Estimates for ideal, clean interfaces

Crystal, Method, Remark, Separation work [J/m^2]
P63/mmc Ru(10-10) on R-3m RbSmSe2(10-14), ML-predicted r²SCAN+rVV10, this method failed a lab check: work of separation, 1.76
GeO₂(100) [P4₂/mnm]/CrN(100) [Fm-3m] interface, ML-predicted r²SCAN+rVV10, -, 1.62
NbN(100) [Fm-3m]/BaMg₂Sb₂(10-11) [P-3m1] interface, ML-predicted r²SCAN+rVV10, this method failed a lab check: work of separation, 0.91
NbP(101) [I4₁md]/Ag₂BaGeS₄(110) [I-42m] interface, ML-predicted r²SCAN+rVV10, this method failed a lab check: work of separation, 1.62